BiGe2Se5 [P32] was studied in ML-r2SCAN+rVV10, where its energy of formation equals -0.29 eV per atom. an Ir6MnCr5(211) slab [No. 83] was studied in ML-r2SCAN meta-GGA, where its work function equals 4.59 eV. Within ML-r2SCAN meta-GGA, an isolated La solute atom in bcc elemental chromium is found to have a heat of solution from its element of 4.81 eV. Within ML-r2SCAN+rVV10 with HSE06 band edges, Li on Zn's site in Cd3ZnTe4 [I-42m] (remark: further charges may be stable) is found to have a transition level above valence band (0/-1) of 0.04 eV. an AuCl5O14(11-1) slab [No. 14] was studied in ML-r2SCAN+rVV10, where its ionization potential equals 8.29 eV. Within ML-r2SCAN meta-GGA, a SnPtBa(001) slab [No. 12] is found to have a work function of 2.24 eV. A single In ↔ Ni site swap in InNi2Zr2 [No. 127] (charge: 0) was studied in ML-r2SCAN meta-GGA, where its energy to exchange two nearby atoms equals 2.10 eV. Within ML-r2SCAN meta-GGA, ZnBaSbTe4 [No. 14] is found to have an estimated band gap of 0.42 eV.